At the ML-r²SCAN+rVV10 level, RbLiCdBr4 (space group P21/m) shows an electron effective mass of 0.4 m0.
According to ML-DFT-r2SCAN, Ta3Sb on β-Ga2O3(001) has an interfacial energy of -0.6 J m-2.